Output of a DFT surrogate for real and hypothetical materials (not first-principles results).

[ML-DFT (r2SCAN)] LiB6C [I-4], Li and C on each other's sites, charge: 0: total energy change on exchanging the positions of two nearby atoms = 3.70 eV
[ML-r²SCAN+U] Mg2SiO4 [Pnma, No. 62], pair of Mg_Si and Si_Mg antisite defects, charge: 0: total energy change on exchanging the positions of two nearby atoms = 3.83 eV
[ML-DFT (r2SCAN)] P2O3 [P21/c], O and P on each other's sites, charge: 0: total energy change on exchanging the positions of two nearby atoms = 4.54 eV
[ML-DFT (r2SCAN)] Zn2Fe3Ge [Fm-3m, No. 225], pair of Fe_Zn and Zn_Fe antisite defects, charge: 0: total energy change on exchanging the positions of two nearby atoms = 0.21 eV
[ML-DFT (r2SCAN)] NbLa3O4Se2F2 [Pnma, No. 62], pair of La_Se and Se_La antisite defects, charge: 0: total energy change on exchanging the positions of two nearby atoms = 8.22 eV
[ML-DFT (r2SCAN)] Hf3CN2 [Immm, No. 71], pair of C_N and N_C antisite defects, charge: 0: total energy change on exchanging the positions of two nearby atoms = 0.05 eV
[ML-DFT (r2SCAN)] GaMnY [P6_3/mmc, No. 194], pair of Ga_Mn and Mn_Ga antisite defects, charge: 0: total energy change on exchanging the positions of two nearby atoms = 0.50 eV
[ML-DFT (r2SCAN)] ZnAu4Sc3 [P4/mmm, No. 123], pair of Zn_Sc and Sc_Zn antisite defects, charge: 0: total energy change on exchanging the positions of two nearby atoms = 0.70 eV
[ML-DFT (r2SCAN)] BeAgZr2Cl11 [I41/a], paired Ag-on-Be and Be-on-Ag antisites, charge: 0: total energy change on exchanging the positions of two nearby atoms = 1.23 eV
[ML-DFT (r2SCAN)] InY16Si11 [P-4, No. 81], pair of Y_In and In_Y antisite defects, charge: 0: total energy change on exchanging the positions of two nearby atoms = 2.25 eV
[ML-DFT (r2SCAN)] Ir3MgLa2Sb4 [P-4m2, No. 115], pair of La_Ir and Ir_La antisite defects, charge: 0: total energy change on exchanging the positions of two nearby atoms = 3.74 eV
[ML-DFT (r2SCAN)] AgCo7 [Fm-3m, No. 225], pair of Ag_Co and Co_Ag antisite defects, charge: 0: total energy change on exchanging the positions of two nearby atoms = -0.11 eV
[ML-r²SCAN+U] Y2MgNbSi2As2O18 [P1], Si and Nb on each other's sites, charge: 0: total energy change on exchanging the positions of two nearby atoms = 1.26 eV
[ML-DFT (r2SCAN)] Nb4Ru3O14 [Pccm, No. 49], pair of Nb_O and O_Nb antisite defects, charge: 0: total energy change on exchanging the positions of two nearby atoms = 9.14 eV
[ML-r²SCAN+U] MoSc3O6 [R-3, No. 148], pair of Mo_Sc and Sc_Mo antisite defects, charge: 0: total energy change on exchanging the positions of two nearby atoms = 0.52 eV
[ML-DFT (r2SCAN)] MnNiP [P-62m], Mn and Ni on each other's sites, charge: 0: total energy change on exchanging the positions of two nearby atoms = 0.98 eV